Output of a DFT surrogate for possibly hypothetical materials:

| Compound | Symmetry | System | Theory | Remark | Result |
|---|---|---|---|---|---|
| La0.5Y0.5Al0.75In0.25O3/KNbO3, strained to KTa0.25Nb0.75O3 (001) | - | - | an ML model of a dielectric-dependent hybrid+SOC | this method failed a lab check | conduction-band offset (second layer minus the first layer) -3.46 eV |
| amorphous W24Ga11Se25Te40 | - | - | ML-r2SCAN+D3 | a learned potential made the glass | predicted band gap excluding tail states 1.44 eV |
| C7H7LiO4 | No. 14 | chlorine-on-oxygen substitution (ClO) | ML-HSE06 | further charges may be stable | trap level Et − Ev (0/+) 2.46 eV |
| P63/mmc Ti(0001) on I-43d Cu15Si4(100) | - | - | ML-r2SCAN+rVV10 | this method failed a lab check | work of separation 4.11 J/m² |
| amorphous Sn76Ga13Te11 | - | - | ML-r2SCAN+rVV10 | a learned potential made the glass | tensile modulus 45.0 GPa |
| (001)-oriented W7C3 surface | No. 62 | - | ML-RPBE | - | RPBE-calculated adsorption energy E_ads for CO -1.90 eV |
| (112)-oriented Ti6ZnIn surface | No. 123 | - | ML-r2SCAN | - | vacuum work function 4.28 eV |
| film of TiN on 6H-SiC (000-1) | - | - | ML-r2SCAN with HSE06 band edges | this method failed a lab check | Schottky barrier to the conduction band 0.65 eV |
| CsTm4Hf3GaO14 | P-1 | - | ML-r2SCAN | - | high-frequency relative permittivity 3.57 |
| (211)-oriented Tc2CoB2 surface | No. 71 | - | an ML model of the study of adsorption in HSE06 (starting from r2SCAN's structures) | - | E_ads(H) from HSE06 -0.83 eV |
| La2SnBiAs3 | No. 143 | - | ML-r2SCAN+rVV10 | - | predicted VBM–CBM gap 0.00 eV |
| Ga2Si2O7 | C2/m | - | ML-r2SCAN | - | hole effective mass 3.8 m_e |
| SrTiO3 (110) [Pm-3m] deposited on BN (110) [F-43m] | - | - | ML-r2SCAN+rVV10 with HSE06 band edges | - | valence-band offset (film minus the substrate) -1.51 eV |
| In0.3125Ga0.6875As0.75P0.25/Zn0.125Mg0.875S0.0625Se0.9375, strained to GaAs (001) | - | - | ML-HSE06+SOC | this method failed a lab check | valence-band offset (first layer minus the second layer) 1.65 eV |
| I4/mmm ZrH2(101) on R-3m Sr3V2O8(01-15) | - | - | ML-r2SCAN+rVV10 | this method failed a lab check | work of separation 1.16 J/m² |
| crystalline NiW/a-Al2O3 interface | - | - | ML-r2SCAN | a learned potential made the glass; this method failed a lab check | effective gate work function φm,eff 4.38 eV |
| (110)-oriented C16H17ClO2Sn surface | No. 9 | from the bulk band edges | ML-HSE06 | - | ionization energy 6.40 eV |
| Sr in Cu at 400 K | - | - | ML-r2SCAN | - | free energy change per solute atom on segregation from the bulk to grain boundaries -2.00 eV |
| NiRhS4 | No. 14 | neutral missing nickel atom (VNi), Ni-rich | ML-r2SCAN | - | E_f 0.96 eV |
| MgSe/InxGa1−xP (x = 0.9375), strained to AlAs0.375Sb0.625 (001) | - | - | ML-HSE06+SOC | this method failed a lab check | valence-band offset (first layer minus the second layer) -1.41 eV |
| amorphous Ge39Te30Se17Si14 | - | - | ML-r2SCAN+rVV10 | a learned potential made the glass | tensile modulus 31.1 GPa |
| (010)-oriented Sc6Ni2Rh surface | No. 71 | - | ML-r2SCAN | - | vacuum work function 2.98 eV |
| CrFe15P64 | No. 5 | - | ML-HSE06 | - | predicted VBM–CBM gap 0.94 eV |
| Sb4SiTe7 | No. 164 | antimony interstitial (Sb_i) | ML-HSE06 | further charges may be stable | trap level Et − Ev (0/+) 0.38 eV |
| (131)-oriented CuAu4Ga surface | No. 65 | - | ML-RPBE | - | ΔE_O (RPBE) 1.21 eV |
| In2TiS5 | No. 12 | missing indium atom (VIn), in the growth that favours it most | ML-r2SCAN+rVV10 with HSE06 band edges | further charges may be stable | energy of defect formation with the Fermi level at the gap centre 1.24 eV |
| Th (110) [Fm-3m] on top of MgWO4 (110) [P2/c] | - | - | ML-r2SCAN+rVV10 with HSE06 band edges | this method failed a lab check | Schottky barrier to the conduction band 0.33 eV |
| 1L ZrSe3 supported on AuAl2 (111) | - | - | ML-r2SCAN+rVV10 | - | unrelaxed separation energy per unit area 1.47 J/m² |
| lanthanum aluminium oxide (LaAlO3) | No. 14 | magnesium-on-lanthanum substitution (MgLa), in the growth that favours it most | ML-r2SCAN with HSE06 band edges | further charges may be stable | energy of defect formation with the Fermi level at the gap centre 1.48 eV |
| silver orthosilicate (Ag4SiO4) | No. 86 | - | ML-r2SCAN | - | G 13.6 GPa |
| 1L PtSe2 supported on TiTe2 | - | - | ML-r2SCAN+rVV10 with HSE06 band edges | this method failed a lab check | Schottky barrier to the conduction band 0.89 eV |
| amorphous Ga69Zn31 oxide | - | - | ML-r2SCAN+rVV10 | a learned potential made the glass | formation energy -1.88 eV atom⁻¹ |